Surrogate-model predictions (not simulated directly).

With ML-DFT-r2SCAN, we obtain for the (10$\bar{1}$0) facet of Ag$_{3}$ZnAl$_{2}$ (No. 187) a γ$_{surf}$ of 0.87 J/m2. With ML-r²SCAN with HSE06 band edges, we obtain for Sc$_\text{i}$ in scandium vanadate (No. 13) (remark: further charges may be stable) an E(1+/0) - E$_{VBM}$ of 2.59 eV. With an ML model of the study of a defect (r²SCAN, against HSE06's band edges, with one trapped carrier's self-interaction removed), we obtain for Al$_\text{Ti}$ in SrPb$_{2}$NdGaTi$_{3}$O$_{12}$ (No. 1) (remark: further charges may be stable) a defect formation energy at mid-gap under the most favorable growth conditions of -0.05 eV. With ML-DFT-r2SCAN, we obtain for Ba3Sb2P4 (Cc) an orientation-averaged linear expansion coefficient α(300 K) of 14.5 ppm/K. Calculations on the (2 1 0) facet of CaCu$_{2}$Te$_{2}$ (No. 62) with ML-r²SCAN+rVV10 yield an ionization potential of 4.44 eV. Calculations on melt-quenched amorphous silicon magnesium oxynitride (Si$_{0.81}$Mg$_{0.19}$O$_{1.122}$N$_{0.458}$) with ML-DFT-r2SCAN (remark: a learned potential made the glass) yield an estimated band gap including tail states of 3.59 eV. Calculations on CsK$_{6}$Rb$_{3}$I$_{2}$O$_{12}$ (No. 2) with ML-DFT-r2SCAN yield a CBM effective mass of 0.58 m0. Calculations on Cu$_{2}$OsSbO$_{6}$ (No. 148) with ML-r²SCAN+U yield an estimated energy gap of 0.20 eV. Calculations on Sb$_{2}$Te$_{3}$ (0001)/MgB$_{4}$ (101) with ML-r²SCAN+rVV10 with HSE06 band edges yield a valence band offset (Sb$_{2}$Te$_{3}$ relative to MgB$_{4}$) of -0.59 eV. With ML-DFT-r2SCAN, we obtain for the (111) surface of AgBiSe2 (Fd-3m) a γ$_{surf}$ of 0.39 J/m2. With ML-r²SCAN+rVV10, we obtain for the (10-10) surface of MnTe (P63mc) a γ$_{surf}$ of 0.43 J/m2. Calculations on AlV$_{4}$MoRu$_{2}$Rh$_{2}$ (No. 164) with ML-DFT-r2SCAN yield a shear modulus of 103 GPa. Calculations on In$_{2}$CrSbO$_{8}$ (No. 65) with ML-r²SCAN+U yield a CBM effective mass of 3.5 m0. With ML-DFT-r2SCAN, we obtain for the (001) surface of Ba2Ti3In3Pd2Rh3 (Cmmm) a γ$_{surf}$ of 0.48 J/m2. With ML-DFT-r2SCAN, we obtain for Ta6BeB11 (P-62m) a bulk modulus B of 307 GPa. With ML-r²SCAN+rVV10 with HSE06 band edges, we obtain for Ag (110)/Ag$_{2}$GeS$_{3}$ (110) (remark: this method failed a lab check) a barrier height Φ$_{Bn}$ of 0.69 eV.